Rough figures, taken from calculations and perturbed at random.

If you need the lowest energy found at a separation of 5.45 Å relative to the nearest-neighbor pair (charge state -1) for the Bi_Si–Zn_Si pair in diamond cubic elemental silicon, approximate r2SCAN gives about 0.80 eV.
[approximate r2SCAN] The lowest energy found at a separation of 4.51 Å relative to the nearest-neighbor pair (charge state +3) for the Hf_Y–V_O pair in cubic yttrium sesquioxide is about 0.12 eV.
For the Al_Si–O_N pair in sinoite (disilicon dinitride oxide), the lowest energy found at a separation of 3.21 Å relative to the nearest-neighbor pair (charge state 0) at the approximate r2SCAN level of theory is about 1.0 eV.
Using approximate r2SCAN, we find that the lowest energy found at a separation of 3.23 Å relative to the nearest-neighbor pair (charge state -1) for the Ca_Ga–P_N pair in wurtzite gallium mononitride (remark: Ca_Ga–P_N can rearrange into a lower defect) is about -0.99 eV.
What does approximate r2SCAN give for the lowest energy found at a separation of 4.71 Å relative to the nearest-neighbor pair (charge state -1) of the Al_Ge–Si_Ge pair in germanium-I? 0.1 eV.
Turning to the O_As–Zn_Ga pair in cubic gallium monoarsenide, the approximate r2SCAN lowest energy found at a separation of 4.7 Å relative to the nearest-neighbor pair (charge state 0) amounts to 0.44 eV.
Approximate r2SCAN | the Ca_Al–Cl_O pair in α-aluminum(III) oxide | lowest energy found at a separation of 3.56 Å relative to the nearest-neighbor pair (charge state 0) | 0.63 eV
The lowest energy found at a separation of 4.16 Å relative to the nearest-neighbor pair (charge state -2) that approximate r2SCAN assigns to the N_O–N_O pair in zirconium(IV) silicate (ZrSiO₄) (I4₁/amd, No. 141) is -0.30 eV.
The predicted lowest energy found at a separation of 5.03 Å relative to the nearest-neighbor pair (charge state +2) for the F_O–F_O pair in monoclinic zirconium(IV) oxide (P2₁/c, No. 14), using approximate r2SCAN, is about 0.13 eV.
Modelling the Al_Ge–Ga_Ge pair in diamond-cubic germanium with approximate r2SCAN, one finds that the lowest energy found at a separation of 4.71 Å relative to the nearest-neighbor pair (charge state -2) is about -0.2 eV.
This section concerns the As_C–P_C pair in cubic diamond (carbon), whose lowest energy found at a separation of 3.56 Å relative to the nearest-neighbor pair (charge state +2) in approximate r2SCAN is about -2.12 eV.
For the lowest energy found at a separation of 4.35 Å relative to the nearest-neighbor pair (charge state +2) for the B_C–F_C pair in 4H-carborundum (P6₃mc, No. 186), the approximate r2SCAN value is about 0.35 eV.
Q: What is the approximate r2SCAN lowest energy found at a separation of 5.91 Å relative to the nearest-neighbor pair (charge state +2) for the Si_In–Si_In pair in ZB indium monophosphide? A: 0.09 eV.
Applied to the In_Ge–Sn_Ge pair in diamond-cubic germanium (Fd-3m, No. 227), approximate r2SCAN gives the lowest energy found at a separation of 4.71 Å relative to the nearest-neighbor pair (charge state -1) as about -0.3 eV.
Within the approximate r2SCAN approximation, the lowest energy found at a separation of 3.23 Å relative to the nearest-neighbor pair (charge state +2) for the Be_Ga–V_N pair in alpha-gallium mononitride takes the value 1.14 eV.
The predicted lowest energy found at a separation of 4.9 Å relative to the nearest-neighbor pair (charge state -1) for the N_P–Zn_In pair in zinc-blende indium monophosphide (F-43m, No. 216), using approximate r2SCAN, is -0.07 eV.
Next is Hf on In's site next to N on O's site in bixbyite In2O3 (Ia-3), where approximate r2SCAN puts the lowest energy found at a separation of 4.28 Å relative to the nearest-neighbor pair (charge state 0) at 0.26 eV.
